Estimated by a model fitted to DFT

Compound & Functional & Remark & W_sep [J/m2] \\
\hline
TbMg(110) with a Ni₃S₂(10-11) overlayer & surrogate r2SCAN+rVV10 & - & 2.66 \\
TiAl(110) with a Na(100) overlayer & surrogate r2SCAN+rVV10 & - & 0.88 \\
Pm-3n Nb3Au(110) on Fm-3m VN(100) & surrogate r2SCAN+rVV10 & - & 3.78 \\
HfTe₂(0001) with an Er(10-10) overlayer & surrogate r2SCAN+rVV10 & - & 1.72 \\
Ho(10-10) with an Y₃Ge₅(001) overlayer & surrogate r2SCAN+rVV10 & - & 2.59 \\
ZnSe₂(110) with a Mo₃B₂(110) overlayer & surrogate r2SCAN+rVV10 & this method failed a lab check: work of separation & 3.44 \\
Pt₂Te₃(0001) with a Pm(0001) overlayer & surrogate r2SCAN+rVV10 & - & 1.98 \\
Bi₂MgO₆(100) with a δ-NbN(100) overlayer & surrogate r2SCAN+rVV10 & this method failed a lab check: work of separation & 4.49 \\
LiNbO₂(0001) with a TbAs(100) overlayer & surrogate r2SCAN+rVV10 & this method failed a lab check: work of separation & 0.69 \\
La₂Hf₂O₇(110) with a FeAs₂(010) overlayer & surrogate r2SCAN+rVV10 & - & 0.49 \\
Pnma BaCO3(100) on P63/mmc LiO(0001) & surrogate r2SCAN+rVV10 & - & 0.59 \\
ZnIn₂Te₄(100) with a MgRh₂O₄(100) overlayer & surrogate r2SCAN+rVV10 & - & 1.49 \\